Machine-learning estimates for known or invented materials (not first-principles results).

A neutral Ga vacancy in SrGa4O7 [P63/m] (Ga-rich) was studied in ML-r2SCAN meta-GGA, where its formation energy equals 9.11 eV. non-crystalline SiSbSeS (atomic ratio Si:Sb:Se:S = 17:27:46:10) was studied in ML-r2SCAN+rVV10 (remark: a learned potential made the glass), where its density equals 4.18 g/cm³. Within ML-r2SCAN meta-GGA, neutral Vac_O in orthorhombic GeNb2O5 [Pmmm, no. 47] (O-rich) is found to have a formation energy of 4.67 eV. The (01-11) facet of trigonal intermetallic Sr4Pd11 [P-3m1, no. 164] was studied in ML-r2SCAN+rVV10, where its surface energy equals 1.37 J/m2. monoclinic Ac2Y3Cl10F5 [P21, no. 4] was studied in ML-r2SCAN+rVV10, where its hole mass equals 5.6 m_e. Within ML-r2SCAN, quasi-harmonic to first order, cubic CoS (cobalt monosulfide) [F-43m, no. 216] is found to have a mean linear thermal expansion at 300 K by r2SCAN of 5.2 10⁻⁶/K. Within ML-r2SCAN meta-GGA, the (10-11) facet of trigonal NaHoF4 (sodium holmium fluoride) [P3, no. 143] is found to have a surface energy of 0.75 J/m2. The (104) facet of tetragonal intermetallic Li3NiZn4 [P4/mmm, no. 123] was studied in ML-r2SCAN meta-GGA, where its adsorption energy of OOH by r2SCAN equals 2.24 eV. orthorhombic Be2MgAsP [Cmc21, no. 36] was studied in ML-r2SCAN+rVV10, where its mean electron effective mass equals 0.35 m_e. Within ML-r2SCAN with hybrid band edges, amorphous Si0.8Ge0.2O2 on GaAs (remark: a learned potential made the glass; this method failed a lab check) is found to have an electron barrier of 3.05 eV. Within ML-r2SCAN+rVV10 with HSE06 band edges, the TiAl (001) [P4/mmm]/SiO2 (01-11) [P3221] interface, coincidence cell 4 (remark: this method failed a lab check) is found to have an electron barrier of 2.32 eV. Within ML-r2SCAN+rVV10 with HSE06 band edges, the Pt3Si (110) [C2/m]/CaS (100) [Fm-3m] interface (remark: this method failed a lab check) is found to have an electron barrier of 1.34 eV. The (100) facet of triclinic potassium sodium platinum fluoride (KNaPtF6) [P-1, no. 2] (from the bulk band edges) was studied in ML-r2SCAN+rVV10, where its ionization energy equals 6.84 eV. monoclinic intermetallic Ni2RhAu [P21, no. 4] was studied in ML-r2SCAN meta-GGA, where its estimated band gap equals 0.00 eV. Within ML-r2SCAN+rVV10, rock salt-structured ZrC (110) covered by Sc (0001) (remark: this method failed a lab check) is found to have a work of separation of 4.51 J/m². cubic scandium nickel antimonide (ScNiSb) [F-43m, no. 216] was studied in ML-r2SCAN meta-GGA, where its estimated band gap equals 0.36 eV. The (201) surface of Sr2TiGeO6 [P21/c] was studied in ML-r2SCAN meta-GGA, where its ionization energy equals 6.17 eV. amorphous Al79Ca8Zr9Si4 oxynitride with 17% N was studied in ML-r2SCAN with HSE06's shift (remark: a learned potential made the glass; this method failed a lab check), where its estimated Tauc gap equals 4.71 eV. The (210) facet of monoclinic tantalum vanadium sulfide (TaVS6) [Pm, no. 6] was studied in ML-RPBE, where its adsorption energy of CO by RPBE equals -0.25 eV. an In0.1875Al0.8125As0.4375Sb0.5625/AlAs0.4375Sb0.5625 heterostructure on a (001) InP substrate was studied in ML-HSE06+SOC (remark: this method failed a lab check), where its hole barrier from the first layer into the second equals 0.15 eV. Within ML-r2SCAN+rVV10, the Mg2Sc2S5 bilayer (remark: this method failed a lab check) is found to have a work of separation of 0.317 J/m². orthorhombic zirconium niobium oxide (Zr6Nb2O17) [Ima2, no. 46] (temperature: 300) was studied in ML-r2SCAN meta-GGA, where its mean lattice thermal conductivity with one isotope of each element at 300 K by the Boltzmann equation in r2SCAN equals 2.47 W/(m K). Mo(110) on MoSi-ended Mo5Si3(110) (W5Si3 structure) was studied in ML-r2SCAN+rVV10 (remark: this method failed a lab check), where its work of separation equals 4.87 J/m². Within ML-HSE06+SOC, an In0.125Ga0.875N/Mg0.0625Zn0.9375O heterostructure on a (0001) GaN substrate (remark: this method failed a lab check) is found to have a hole barrier from the first layer into the second of 0.09 eV. Within ML-r2SCAN+rVV10, rock salt-structured TiC (001) covered by Re (0001) (remark: this method failed a lab check) is found to have a work of separation of 3.80 J/m². rhombohedral intermetallic NdV3 [R-3m, no. 166] was studied in ML-r2SCAN meta-GGA, where its plasma frequency equals 2.16 eV. non-crystalline Nb10.4W10.4Zr7.3O71.9 was studied in ML-r2SCAN+rVV10 (remark: a learned potential made the glass), where its formation energy equals -2.75 eV/atom. amorphous Al90P10 oxide was studied in ML-r2SCAN with HSE06's shift (remark: a learned potential made the glass; this method failed a lab check), where its estimated Tauc gap equals 5.86 eV. triclinic Ba2P2HfS5 [P1, no. 1] was studied in ML-r2SCAN meta-GGA (remark: without LO-TO splitting), where its highest zone-center phonon frequency equals 533 cm-1. the InSe (0001) [P-6m2]/MoSe2 (0001) [P63/mmc] heterointerface was studied in ML-r2SCAN+rVV10 with HSE06 band edges, where its valence offset (film less substrate) equals -0.27 eV. Within ML-r2SCAN+rVV10, amorphous Si36Se51Te13 (remark: a learned potential made the glass) is found to have a density of 3.43 g/cm³. tetragonal Hf2GeAs [P4/mmm, no. 123] was studied in ML-r2SCAN meta-GGA, where its formation energy equals -0.88 eV/atom.